Estimated by a model fitted to DFT

With surrogate r2SCAN+rVV10, we obtain for Be(0001) deposited on tetragonal zirconia-type ZrO$_{2}$(001) (remark: this method failed a lab check: a work of adhesion's change between two substrates) a work of separation of 1.02 J/m².
Calculations on a TaTe$_{4}$(110)/TaNi$_{2}$(001) stack with surrogate r2SCAN+rVV10 yield a work of separation of 2.12 J/m².
With surrogate r2SCAN+rVV10, we obtain for a Zr$_{3}$O(0001)/ScNi$_{2}$(111) stack a work of separation of 4.51 J/m².
Calculations on a DyH$_{2}$(111)/GaF$_{3}$(0001) stack with surrogate r2SCAN+rVV10 (remark: this method failed a lab check: work of separation) yield a work of separation of 2.13 J/m².
Calculations on a SrMg(110)/Sc$_{2}$S$_{3}$(001) stack with surrogate r2SCAN+rVV10 (remark: this method failed a lab check: work of separation) yield a work of separation of 1.22 J/m².
Calculations on a bcc W(110)/HoHg(100) stack with surrogate r2SCAN+rVV10 yield a work of separation of 3.41 J/m².
With surrogate r2SCAN+rVV10, we obtain for Pnma IrSi(010) on Im-3m Cr(111) a work of separation of 3.98 J/m².
Calculations on a Mo(110)/Hf$_{2}$S(0001) stack with surrogate r2SCAN+rVV10 yield a work of separation of 4.62 J/m².
With surrogate r2SCAN+rVV10, we obtain for Pnnm PtGe2(010) on Fm-3m MgS(100) (remark: this method failed a lab check: work of separation) a work of separation of 0.49 J/m².
With surrogate r2SCAN+rVV10, we obtain for a Ni$_{2}$Si(100)/MgPd(100) stack a work of separation of 3.62 J/m².
Calculations on a MgB$_{2}$(10-10)/HfRu(110) stack with surrogate r2SCAN+rVV10 yield a work of separation of 4.51 J/m².
With surrogate r2SCAN+rVV10, we obtain for a Hf$_{5}$Te$_{4}$(110)/Sn(100) stack a work of separation of 1.07 J/m².
Calculations on Rh(111) on SnO(001) (litharge structure) with surrogate r2SCAN+rVV10 (remark: this method failed a lab check: a work of adhesion's change between two substrates) yield a work of separation of 2.07 J/m².
Calculations on a bcc W(111)/Sn(101) stack with surrogate r2SCAN+rVV10 yield a work of separation of 3.24 J/m².
Calculations on an Yb(110)/SrRuO$_{3}$(010) stack with surrogate r2SCAN+rVV10 yield a work of separation of 4.26 J/m².
Calculations on a BaNbO$_{3}$(100)/monoclinic Al$_{2}$O$_{3}$(100) stack with surrogate r2SCAN+rVV10 (remark: this method failed a lab check: work of separation) yield a work of separation of 1.89 J/m².
Calculations on a TbZn(111)/LuMg(100) stack with surrogate r2SCAN+rVV10 yield a work of separation of 2.34 J/m².
With surrogate r2SCAN+rVV10, we obtain for a CoCr$_{2}$O$_{4}$(100)/Ge(100) stack a work of separation of 2.08 J/m².
Calculations on Cmcm La3TaO7(110) on P63mc ZnO(0001)A with surrogate r2SCAN+rVV10 yield a work of separation of 2.26 J/m².
Calculations on Im-3m Ta(100) on Cmcm YSi(111) with surrogate r2SCAN+rVV10 yield a work of separation of 2.86 J/m².
With surrogate r2SCAN+rVV10, we obtain for a Zr$_{3}$AlN(021)/Ba$_{2}$HfS$_{4}$(001) stack (remark: this method failed a lab check: work of separation) a work of separation of 1.33 J/m².
Calculations on an YIr$_{2}$(110)/TiAl$_{3}$(101) stack with surrogate r2SCAN+rVV10 yield a work of separation of 4.27 J/m².
With surrogate r2SCAN+rVV10, we obtain for a BaAgP(10-10)/CaGa$_{4}$O$_{7}$(100) stack a work of separation of 0.96 J/m².
Calculations on a Ga$_{2}$AsP(100) [zincblende (110)]/LaSF(001) stack with surrogate r2SCAN+rVV10 yield a work of separation of 0.46 J/m².